Compound	Space group	System	Theory	Remark	Result
Cd3Zn12MnSe16	I-43m	-	ML-DFT (r2SCAN)	-	formation energy -0.83 eV/atom
V10ZrN	P4/nmm	(001) face	ML-DFT (r2SCAN)	-	work function 2.99 eV
Sr3AsN	Pm-3m	(100) face, from the bulk band edges	ML-hybrid DFT (HSE06)	-	ionization potential 2.41 eV
Hf3Al3C5	P63/mmc	(0001) surface	ML-DFT (r2SCAN)	-	work function 3.51 eV
BaNiPtGe2	I-4m2	(001) surface	ML-DFT (PBEsol)	-	work function 1.38 eV
Se49Sb31Ge20 glass	-	-	ML-r²SCAN+rVV10	a learned potential made the glass	formation energy -0.11 eV/atom
Pt2La	P4/n	-	ML-DFT (r2SCAN)	-	plasma frequency 2.64 eV
LiSiB6	P31c	-	ML-hybrid DFT (HSE06)	-	electronic permittivity 7.54
MgCu8Te24Rh7	P1	-	ML-r²SCAN+rVV10	-	bulk modulus 64 GPa
tetragonal AlInAs2(100) [zincblende (110)] covered by rhombohedral Ca2PI(10-14)	-	-	ML-r²SCAN+rVV10 with HSE06 band edges	-	valence offset (film less substrate) -0.49 eV
NbAlZn2O6	C2/c	at a temperature of 300 K	ML-r²SCAN+U	-	isotopically pure lattice thermal conductivity 7.6 W/(m K)
GaPt3Si4	P63/mmc	-	ML-DFT (r2SCAN)	-	resistivity at 300 K 20.4 μΩ cm
BaB2Pr2O7	I4/mmm	aluminum-for-boron substitution	ML-hybrid DFT (HSE06)	further charges may be stable; 4f levels left out	transition level above valence band (+1/0) 0.60 eV
Li2S	P212121	-	ML-DFT (r2SCAN)	-	formation energy -1.43 eV/atom
GaNiLaCa	P63mc	-	ML-r²SCAN+rVV10	-	predicted band gap 0.00 eV
ordered CuAlSe0.5S1.5	C2	-	ML-r²SCAN+rVV10	-	formation energy -0.90 eV/atom
Zr3Si2/gallium nitride (10-10) interface	-	-	ML-r²SCAN with HSE06 band edges	this method failed a lab check	electron barrier 0.77 eV
Ni2La6N	P21/c	(101) face	ML-DFT (r2SCAN)	-	work function 2.72 eV
Au2La3Ca3Sr	C2/m	-	ML-DFT (r2SCAN)	-	predicted band gap 0.00 eV
Th2Se5	Pbcn	chlorine-for-selenium substitution, under the most favorable growth conditions for the defect	ML-r²SCAN with HSE06 band edges	further charges may be stable	formation energy with Fermi level in mid gap 0.95 eV
cubic YZn(100)/monoclinic lanthanum disilicate (011) interface	-	-	ML-r²SCAN+rVV10 with HSE06 band edges	this method failed a lab check	electron barrier 2.01 eV
TlPdS2O8	C2/m	-	ML-hybrid DFT (HSE06)	-	predicted band gap 2.11 eV
IrAg2Zn5MnLa2	Pm	-	ML-DFT (r2SCAN)	-	plasma frequency 2.96 eV
CuZn(110)/lead tungstate (101) stack	-	-	ML-r²SCAN+rVV10	this method failed a lab check	work of separation 0.52 J/m²